According to ML-HSE06 hybrid DFT, tetragonal NbAgRhAu (I-4m2, tetragonal) has a predicted energy gap of 0.0 eV. At the ML-r2SCAN+rVV10 level, WSe2 monolayer in contact with NiTe2 shows a work of adhesion W_adh for rigid separation of 0.3 J m-2. According to ML-r2SCAN+U, rhombohedral TiMo3Te6 (R-3, rhombohedral) has an ε_inf of 20. According to ML-DD-RSH-CAM, lithium substituting for mercury in tetragonal ordered Mg0.5Hg0.25Zn0.25S (I-42m, tetragonal) (remark: further charges may be stable) has a transition level ε(0/-) measured from the VBM of 0.9 eV.